Estimated by a model fitted to DFT

With estimated r2SCAN, we obtain for Ta migration by the vacancy mechanism in Sc2O3 (Ia-3) (bixbyite, on Sc's site, paired with a vacancy of Sc, charge -1) a migration barrier of 3.13 eV.

With ML-estimated r2SCAN, we obtain for Fe interstitial migration in SiC (No. 216) (3C, charge state +1) a migration barrier of 2.51 eV.

With estimated HSE06, we obtain for Mo interstitial migration in GaSb (No. 216) (zinc-blende, charge state 0) a migration barrier of 1.09 eV.

Calculations on Ti interstitial migration in AlN (No. 186) (wurtzite, charge state +3) with ML-estimated r2SCAN yield a migration barrier of 2.09 eV.

Calculations on N interstitial migration in SnO (No. 129) (tetragonal, charge state -3) with surrogate HSE06 yield a migration barrier of 1.25 eV.

With surrogate r2SCAN, we obtain for Mo interstitial migration in Si$_{2}$N$_{2}$O (No. 36) (orthorhombic, charge state +1) a migration barrier of 0.49 eV.

Calculations on P migration by the interstitial mechanism in HfSiO4 (I41/amd) (zircon-type, charge +3) with estimated r2SCAN yield a migration barrier of 2.04 eV.

With ML-estimated HSE06, we obtain for Mo migration by the interstitial mechanism in WSe2 (P63/mmc) (bulk 2H, charge +3) a migration barrier of 1.63 eV.

With ML-estimated r2SCAN, we obtain for Pd migration by the interstitial mechanism in ZrSiO4 (I41/amd) (zircon-type, charge 0) a migration barrier of 0.3 eV.

Calculations on As migration by the interstitial mechanism in GeO2 (P3121) (α-quartz, charge +1) with ML-estimated r2SCAN yield a migration barrier of 0.92 eV.

With estimated HSE06, we obtain for B interstitial migration in LaAlO$_{3}$ (No. 167) (rhombohedral, charge state +1) a migration barrier of 1.64 eV.

With ML-r2SCAN, we obtain for vacancy-mediated H diffusion on the Ru sublattice in Ru (No. 194) (hcp) a migration barrier of 1.18 eV.

With ML-predicted HSE06, we obtain for vacancy-mediated Y diffusion on the Ga sublattice in GaP (No. 216) (zinc-blende, charge state -3) a migration barrier of 2.38 eV.

With ML-estimated r2SCAN, we obtain for P migration by the interstitial mechanism in CdTe (F-43m) (zinc-blende, charge 0) a migration barrier of 0.55 eV.

Calculations on Ru interstitial migration in HfO$_{2}$ (No. 14) (monoclinic, charge state +2) with estimated r2SCAN yield a migration barrier of 3.8 eV.

With ML-estimated r2SCAN, we obtain for vacancy-mediated Li diffusion on the B sublattice in BN (No. 216) (zinc-blende, charge state -5) a migration barrier of 3.01 eV.